Values estimated by a neural network for known or invented materials:

Formula; Symmetry; System; Functional; Result
C14H14P2O3; P-1, triclinic; -; ML-r2SCAN+rVV10; ΔEf -0.24 eV atom⁻¹
Sr2U2In10CuAs4Rh5; Amm2, orthorhombic; -; ML-DFT-r2SCAN; plasma frequency 2.13 eV
Sc6C2O; Pnnm, orthorhombic; (Sc_C + C_Sc) defect complex, charge: 0; ML-DFT-r2SCAN; energy cost of swapping two nearby atoms 6.61 eV
Co3(BO3)2 kotoite(001); -; from the bulk band edges; ML-DFT-HSE06; ionization energy 6.28 eV